Ga0.1875Al0.8125N/Zn0.8125Mg0.1875O heterostructure, pseudomorphic on GaN(10−10) by ML-HSE06+SOC (remark: this method failed a lab check) => conduction band lineup (second layer measured from the first layer) -1.0 eV
LaInO3(100) covered by La(111) by ML-r2SCAN+rVV10 with HSE06 band edges => ΦBn 0.6 eV
LaHf3Sb2 (space group P6_3/mmc) by ML-r2SCAN+rVV10 => predicted band gap 0.0 eV
Ba2AlGeSb (space group P2_1/m) by ML-r2SCAN+rVV10 => conduction-band effective mass 0.5 m_0